## trigonal Mg$_3$Mn$_2$Ga$_2$NiO$_{10}$ (P-3m1)
ML-r2SCAN+U+rVV10 and PBEsol+U results
static relative permittivity: 11.0

## monoclinic Mg$_2$ZnS$_3$ (Cc)
ML-r2SCAN+rVV10 results
static relative permittivity: 7.0

## monoclinic BeCdSn$_2$As$_4$ (P2$_1$)
ML-r2SCAN meta-GGA results
static relative permittivity: 15.1

## tetragonal Ag$_2$CdSiO$_4$ (I-4)
ML-r2SCAN meta-GGA results
static relative permittivity: 11.9

## rhombohedral LaInTe$_2$ (R-3m)
ML-HSE06 hybrid DFT results
static relative permittivity: 24.7

## monoclinic Mn$_2$Se$_3$O$_8$ (C2/c)
ML-r2SCAN+U and HSE06 results
static relative permittivity: 9.1

## triclinic BiMnO$_5$ (P-1)
ML-r2SCAN+rVV10 results
static relative permittivity: 16.2

## orthorhombic LaOSe (Cmce)
ML-HSE06+D3 results
static relative permittivity: 16.6

## orthorhombic CaNiVO(PO$_4$)$_2$ (Pnma)
ML-r2SCAN+U and HSE06 results
static relative permittivity: 9.0

## triclinic MgAg$_2$GeSeS$_3$ (P1)
ML-r2SCAN meta-GGA results
static relative permittivity: 8.7

## Cs3Li8TaO10 (C2/c)
ML-HSE06 hybrid DFT results
static relative permittivity: 10.5

## Ba2MgZnAg2F12 (Cc)
ML-r2SCAN and r2SCAN+rVV10 results
static relative permittivity: 9.4

## triclinic Zn$_3$Ge$_5$SO$_{14}$ (P1)
ML-r2SCAN meta-GGA results
static relative permittivity: 7.2

## cubic Be$_3$CaO$_4$ (P-43m)
ML-r2SCAN+U, with HSE06's ε∞ results
static relative permittivity: 9.2

## orthorhombic Na$_2$HgS$_2$ (Pbca)
ML-r2SCAN and r2SCAN+rVV10 results
static relative permittivity: 7.3

## trigonal GdGaAl$_{34}$N$_{36}$ (P3m1)
ML-r2SCANh results
static relative permittivity: 8.5

## KCa(NH2)3 (P21/c)
ML-r2SCAN meta-GGA results
static relative permittivity: 8.4

## MgCdAg2SnSe4S (Pc)
ML-r2SCAN+rVV10 results
static relative permittivity: 9.5

## C-type iron(III) metaphosphate
ML-r2SCAN+U, with HSE06's ε∞ results
static relative permittivity: 7.0

## orthorhombic AuC$_2$N$_3$ (Cmcm)
ML-r2SCAN and r2SCAN+rVV10 results
static relative permittivity: 5.77

## tetragonal RbKNaAlH$_2$F$_4$ (P4$_2$/mmc)
ML-r2SCAN meta-GGA results
static relative permittivity: 6.7

## monoclinic LaMgMnSnO$_6$ (Pc)
ML-r2SCAN+U and HSE06 results
static relative permittivity: 18.6

## monoclinic Ba$_3$Al$_2$P$_4$ (C2/c)
ML-r2SCAN and r2SCAN+rVV10 results
static relative permittivity: 17.3

## CsAgNa2Li12Si4O16 (I4/m)
ML-r2SCAN meta-GGA results
static relative permittivity: 9.2